Surrogate-model predictions

C, Nb interstitial with charge -1, diamond-cubic by ML-predicted r2SCAN → rate-limiting migration barrier 4.09 eV
SiC in P63mc, Y hopping via vacancies, 4H, on C's site, paired with a vacancy of C, charge -2 by ML-estimated HSE06 → diffusion barrier 4.25 eV
Al2O3 in C2/m, vacancy-mediated I_O (V_O partner), q = +3, θ-phase by estimated r2SCAN → diffusion barrier 2.74 eV
SnO2, Sr in interstitial configuration carrying total charge +2, rutile by ML-HSE06 → migration barrier 0.59 eV
ZrO2 in P42/nmc, 0 state of interstitially diffusing Fe, tetragonal by estimated r2SCAN → kinetic barrier to long-range diffusion 1.46 eV
TiN, Pd_N + V_N complex, rock-salt by ML-r2SCAN → migration barrier 3.29 eV
ZnSe, interstitial Lu atom in the +1 charge state, zinc-blende by ML-r2SCAN → migration barrier 1.22 eV
ZnS in F-43m, Sb in interstitial configuration in charge state 0, zinc-blende by ML-predicted r2SCAN → energy barrier for diffusion (excluding formation) 0.73 eV
fluorite CaF2, Br_i in the -1 charge state by ML-estimated r2SCAN → hopping barrier for long-range diffusion 0.88 eV
orthorhombic Si2N2O, As interstitial in charge state +3 by ML-r2SCAN → migration enthalpy 0.94 eV
ZnTe in F-43m, Zr migration by the interstitial mechanism, zinc-blende, charge +2 by ML-estimated r2SCAN → migration enthalpy 1.53 eV
zinc-blende GaP, Ta interstitial in charge state +1 by estimated r2SCAN → diffusion barrier 1.46 eV
Ge in Fd-3m, Cr migration by the interstitial mechanism, diamond-cubic, charge 0 by estimated HSE06 → kinetic barrier to long-range diffusion 0.6 eV
rutile germanium oxide, interstitial vanadium diffusion, q=+5 by ML-r2SCAN meta-GGA → migration barrier 0.83 eV